Surrogate-model predictions

ML-predicted DFT-HSE06 gives the Sn–Ti complex (SnAl–TiAl) in wurtzite aluminium nitride (remark: shallow levels aren't counted) a (+/0) donor level above the valence band of 4.14 eV. estimated DFT-HSE06 gives the As–Fe complex (As_Si–Feᵢ) in α-quartz silicon dioxide (remark: shallow levels aren't counted) a (2+/+) double donor level above the valence band of 1.56 eV. ML-predicted DFT-HSE06 predicts that Mg on Ge's site next to interstitial Mn in rutile GeO2 [P42/mnm] (remark: shallow levels aren't counted) has a (0/-) acceptor level above the valence band of 3.37 eV. ML-predicted DFT-HSE06 gives the vacancy–Cl complex (V_O–Clᵢ) in zincite (zinc(II) oxide) (remark: shallow levels aren't counted) a (3+/+) transition level above the valence band of 0.9 eV. surrogate DFT-HSE06 gives the Cu–Nb complex (CuSi–NbSi) in hafnon (hafnium orthosilicate) (remark: shallow levels aren't counted) a (-/2-) double acceptor level above the valence band of 3.38 eV. ML-DFT-HSE06 predicts that the N–H complex (N_Si–Hᵢ) in 4H-carborundum [P6₃mc] (remark: shallow levels aren't counted) has a (+/0) donor level above the valence band of 1.08 eV. ML-predicted DFT-HSE06 gives Ga on Al's site next to Sr on Al's site in α-Al2O3 [R-3c] (remark: shallow levels aren't counted) a (+/0) donor level above the valence band of 0.8 eV. ML-predicted DFT-HSE06 predicts that the As–K complex (As_Ga–Kᵢ) in zinc-blende gallium(III) arsenide (remark: shallow levels aren't counted) has a (3+/2+) triple donor level above the valence band of 0.08 eV.